Provenance: each value below was estimated by a machine-learned model emulating the named method, and none was calculated or measured. Some random noise has been added.

Based on estimated r²SCAN, the segregation energy (energy change on moving the dopant from inside the semiconductor to its most stable interface site) for the tungsten interstitial at the interface that Si(001) forms with amorphous Al0.6Nd0.4O1.5 (remark: an idealized interface; a learned potential made the glass) is estimated at -0.3 eV.
Method: estimated HSE; property: pairing energy for neutral pair from neutral constituents (> 0 is attractive); structure: a missing silicon atom paired with cadmium incorporated on the silicon sublattice in disilicon dinitride oxide (Cmc21, orthorhombic); value: 3.57 eV.
With the estimated r²SCAN functional, the energy of segregation (dopant at the optimal interface site minus dopant in the semiconductor) for the amorphous Al2Mg2O5/Si(001) heterointerface hosting molybdenum at an interstitial site (remark: an idealized interface; a learned potential made the glass) works out to 0.3 eV.
Based on estimated r2SCAN+rVV10, the relaxed adhesion energy (work per area to split the interface, minimized over which surface keeps the impurity) for the Sb(0001)/W2C(111) (ζ-Fe2N type) interface with 5.4e14 zirconium atoms per square centimetre (remark: this method has passed no lab check, and failed one on pairs that react) is estimated at 2.92 J/m^2.
The estimated HSE data give the binding energy (positive if they attract) (between neutral defects) for a complex of a Hf interstitial and H replacing O in tetragonal strontium titanium trioxide as 0.4 eV.
For substitutional beryllium placed at the La2Ni3-on-Si(001) interface (remark: an idealized interface), estimated r²SCAN gives the segregation energy (best interface site versus semiconductor bulk, negative values favour pile-up) as -1.6 eV.
If you need the relaxed work of separation (impurity left on the energetically preferred surface) for CoAl(110) on TaN(10-10) (tungsten carbide structure) with 4.0e14 silicon atoms per square centimetre where the two meet (remark: this method has passed no lab check, and failed one on pairs that react), estimated r2SCAN+rVV10 gives 1.4 J/m^2.
